ML estimates for materials that may not exist (not first-principles results)

* interface of β-(Al$_x$Ga$_{1-x}$)$_2$O$_3$ (x = 0.375) with β-AlIn$_x$Ga$_{1-x}$O$_3$ (x = 0.5), (010) orientation, at the in-plane lattice constant of β-Ga$_2$O$_3$: an ML model of a dielectric-dependent hybrid+SOC (remark: this method failed a lab check) ΔE$_c$ (β-AlIn$_{0.5}$Ga$_{0.5}$O$_3$ relative to β-Al$_{0.75}$Ga$_{1.25}$O$_3$) -0.74 eV
* interface of Sr$_{0.5}$Pb$_{0.5}$Hf$_{0.75}$Sn$_{0.25}$O$_3$ with SrTiO$_3$, (001) orientation, at the in-plane lattice constant of SrHfO$_3$: an ML model of a dielectric-dependent hybrid+SOC (remark: this method failed a lab check) ΔE$_c$ (SrTiO$_3$ relative to Sr$_{0.5}$Pb$_{0.5}$Hf$_{0.75}$Sn$_{0.25}$O$_3$) -1.41 eV
* interface of BaTiO$_3$ with BaZr$_x$Sn$_{1-x}$O$_3$ (x = 0.5), (001) orientation, at the in-plane lattice constant of YInO$_3$: an ML model of a dielectric-dependent hybrid+SOC (remark: this method failed a lab check) ΔE$_c$ (BaZr$_{0.5}$Sn$_{0.5}$O$_3$ relative to BaTiO$_3$) 2.76 eV
* interface of Sr$_x$Ca$_{1-x}$SnO$_3$ (x = 0.5) with AgTaO$_3$, (001) orientation, at the in-plane lattice constant of KTa$_{0.5}$Sb$_{0.5}$O$_3$: an ML model of a dielectric-dependent hybrid+SOC (remark: this method failed a lab check) ΔE$_c$ (AgTaO$_3$ relative to Sr$_{0.5}$Ca$_{0.5}$SnO$_3$) -0.26 eV
* interface of BiGaO$_3$ with MgSnO$_3$, (001) orientation, at the in-plane lattice constant of BiSc$_{0.75}$In$_{0.25}$O$_3$: an ML model of a dielectric-dependent hybrid+SOC (remark: this method failed a lab check) ΔE$_c$ (MgSnO$_3$ relative to BiGaO$_3$) 0.09 eV
* Ba0.5Sr0.5Zr0.5Hf0.5O3/La0.5Y0.5ScO3 on NaSbO3(001): an ML model of a dielectric-dependent hybrid+SOC (remark: this method failed a lab check) ΔE$_c$ (La$_{0.5}$Y$_{0.5}$ScO$_3$ relative to Ba$_{0.5}$Sr$_{0.5}$Zr$_{0.5}$Hf$_{0.5}$O$_3$) 1.12 eV
* SrSnO3/BaZr0.75Hf0.25O3 on PbSn0.5Ti0.5O3(001): an ML model of a dielectric-dependent hybrid+SOC (remark: this method failed a lab check) ΔE$_c$ (BaZr$_{0.75}$Hf$_{0.25}$O$_3$ relative to SrSnO$_3$) 1.21 eV
* interface of PbTiO$_3$ with AgNbO$_3$, (001) orientation, at the in-plane lattice constant of La$_{0.5}$Bi$_{0.5}$Al$_{0.5}$Sc$_{0.5}$O$_3$: an ML model of a dielectric-dependent hybrid+SOC (remark: this method failed a lab check) ΔE$_c$ (AgNbO$_3$ relative to PbTiO$_3$) -0.48 eV
* interface of β-Al$_{1.25}$In$_{0.5}$Ga$_{0.25}$O$_3$ with β-(Al$_x$Ga$_{1-x}$)$_2$O$_3$ (x = 0.25), (010) orientation, at the in-plane lattice constant of β-Al$_{0.5}$Ga$_{1.5}$O$_3$: an ML model of a dielectric-dependent hybrid+SOC (remark: this method failed a lab check) ΔE$_c$ (β-Al$_{0.5}$Ga$_{1.5}$O$_3$ relative to β-Al$_{1.25}$In$_{0.5}$Ga$_{0.25}$O$_3$) 0.15 eV
* interface of β-AlGaO$_3$ with β-Ga$_2$O$_3$, (010) orientation, at the in-plane lattice constant of β-Sc$_2$O$_3$: an ML model of a dielectric-dependent hybrid+SOC (remark: this method failed a lab check) ΔE$_c$ (β-Ga$_2$O$_3$ relative to β-AlGaO$_3$) -1.07 eV
* interface of Ba$_x$Sr$_{1-x}$HfO$_3$ (x = 0.5) with La$_x$Bi$_{1-x}$InO$_3$ (x = 0.5), (001) orientation, at the in-plane lattice constant of SrHfO$_3$: an ML model of a dielectric-dependent hybrid+SOC (remark: this method failed a lab check) ΔE$_c$ (La$_{0.5}$Bi$_{0.5}$InO$_3$ relative to Ba$_{0.5}$Sr$_{0.5}$HfO$_3$) -0.87 eV
* β-AlIn0.25Ga0.75O3/β-In0.25Ga1.75O3 on β-Al0.25Ga1.75O3(010): an ML model of a dielectric-dependent hybrid+SOC (remark: this method failed a lab check) ΔE$_c$ (β-In$_{0.25}$Ga$_{1.75}$O$_3$ relative to β-AlIn$_{0.25}$Ga$_{0.75}$O$_3$) -0.87 eV